These calculated values have been blurred a little, so none is exact

monoclinic HfO2, first-neighbour pair formed by one S atom in place of a host O atom and Ca on the Hf sublattice
functional: approximate HSE06
energy of the +2/0 transition above the valence band top: 2.44 eV

wurtzite GaN (P63mc), B substituting for Ga next to Mg in place of one Ga atom
functional: approximate HSE06
ε(0/-1) referenced to the valence band edge: 0.23 eV

Hf0.5Zr0.5O2 in hafnia's polar orthorhombic form, with Hf and Zr in alternate (001) planes, W on the Hf site next to the Zr vacancy
functional: approximate HSE06
remark: a level of W_Hf–v_Zr may be missing
transition level for 0/-2 relative to the VBM: 1.7 eV

bixbyite Y2O3, N at a site normally held by O directly beside Hf at a site normally held by Y
functional: approximate HSE06
ε(+3/+1) above the valence band maximum: 1.44 eV

monoclinic ZrO2 (P21/c), C substituting for O beside a C atom occupying an O site
functional: approximate HSE06
remark: a level of C_O–C_O may be missing
location of ε(+1/0) above the valence band edge: 3.31 eV

rock-salt MgO, B-on-Mg substitution and F substituting for O on neighbouring sites
functional: approximate HSE06
remark: B_Mg–F_O(-2) can rearrange into a lower defect; B_Mg–F_O can rearrange into a lower defect; at or just beyond a band edge in HSE06
-1/-2 level, VBM-referenced: 6.49 eV

α-Al2O3 (R-3c), C_O-Si_Al complex
functional: approximate HSE06
thermodynamic charge transition level (+1/0) from the valence band: 3.42 eV

4H-SiC, S on C's site next to Ti on Si's site
functional: approximate HSE06
+2/+1 level, VBM-referenced: 1.84 eV